Neural-network predictions for possibly hypothetical materials (not calculations)

With ML-DFT (r2SCAN), we obtain for Rb3ZnSbO (R3m) a G of 7.8 GPa.
With ML-DFT (r2SCAN), we obtain for monoclinic intermetallic ZnIrCu2 (No. 12) a G of 64 GPa.
With ML-r2SCAN+rVV10, we obtain for triclinic BaSrLu2Ag2Se6 (No. 2) a G of 26.7 GPa.
Calculations on monoclinic strontium hafnium fluoride SrHf2F10 (No. 15) with ML-DFT (r2SCAN) yield a G of 21.5 GPa.
With ML-r2SCAN+rVV10, we obtain for trigonal CsLa8Au2Ge2As5Te2 (No. 164) a G of 30.1 GPa.
With ML-DFT (r2SCAN), we obtain for triclinic CaBi6O4(AsO4)4 (No. 2) a G of 36.0 GPa.
With ML-DFT (r2SCAN), we obtain for tetragonal rhodium tin phosphide Rh6SnP (No. 123) a G of 98 GPa.
With ML-DFT (r2SCAN), we obtain for triclinic sodium aluminum gallium oxide Na4Al3GaO8 (No. 2) a G of 44.6 GPa.